Estimates for ideal, clean interfaces

Within estimated r²SCAN+rVV10, rhombohedral LaAlO$_3$(11-20) covered by hexagonal HfB$_2$(10-11) (remark: this method failed a lab check: work of separation) is found to have an interfacial work of separation of 2.02 J/m². cubic LaMg$_3$(100) covered by cubic YSe(100) was studied in estimated r²SCAN+rVV10, where its interfacial work of separation equals 1.09 J/m². Pa-3 PdSb2(111) on Fd-3m HfW2(111) was studied in estimated r²SCAN+rVV10, where its interfacial work of separation equals 4.23 J/m². Within estimated r²SCAN+rVV10, W(100) (Pm-3n) covered by cubic Fe(110) is found to have an interfacial work of separation of 5.36 J/m².